Predictions of a model fitted to DFT for known or invented materials.

We ran ML-DFT (r2SCAN) on Zn2Bi2O5 (P21/c) and found that its ρ_calc is 7.73 g/cm³. When RbK3PO3N (P213) is calculated with ML-r2SCAN shifted to the HSE06 gap, the direct absorption onset at α = 10 μm⁻¹ is 5.68 eV. We ran ML-r2SCAN+rVV10 shifted to the HSE06 gap on K3PoF (Pm-3m) and found that its static refractive index n(0) is 1.98. When LaNiIr4 (F-43m) is calculated with ML-DFT (r2SCAN), the estimated band gap with SOC is 0.00 eV.